# Estimates from a network trained on simulations (not simulated directly)

Formula, Space group, Case, Functional, Remark, Result
EuTi4ZnBiPbS12, "P4/nmm, no. 129", -, ML-DFT-HSE06, -, estimated E_gap 0.1 eV
Li5CaReSiP4N2, "Cm, no. 8", -, ML-evGW0, -, estimated E_gap 1.5 eV
amorphous Hf83Nb17 oxide, -, -, ML-r2SCAN+rVV10, a learned potential made the glass, energy of formation -3.6 eV per atom
GaN channel with an a-Ba0.7Zr0.3O1.3 dielectric, -, -, ML-r2SCAN with hybrid band edges, a learned potential made the glass; this method failed a lab check, electron barrier height 1.4 eV
Zr2Ag, "I4/mmm, no. 139", -, ML-DFT-r2SCAN, -, resistivity ρ at 300 K 26 micro-ohm cm
a-Ge7As17Te52Se24 (at.%), -, -, ML-r2SCAN+rVV10, a learned potential made the glass, elastic modulus 17 GPa
Ti2CuAl, "Fm-3m, no. 225", -, "ML-r2SCAN, quasi-harmonic to first order", -, mean linear thermal expansion coefficient at room temperature from r2SCAN 10 ppm/K
Ba3MgPa2O9, "P-3m1, no. 164", (01-12) face, ML-DFT-r2SCAN, -, ionization potential (IP) 4.9 eV
PdAu2Al6, "Immm, no. 71", -, ML-DFT-r2SCAN, -, plasma energy ħω_p 7.5 eV
Lu2ZrO5, "Cmcm, no. 63", Cl_O, ML-r2SCAN with HSE06 band edges, further charges may be stable, E(+/0) - E_VBM 4.7 eV
IrB2 (iridium diboride), "P6/mmm, no. 191", -, "ML-r2SCAN, quasi-harmonic to first order", -, mean linear thermal expansion coefficient at room temperature from r2SCAN 7 ppm/K
Pd2ScO4, C2/m, -, ML-DFT-r2SCAN, -, modulus of rigidity (G) 53 GPa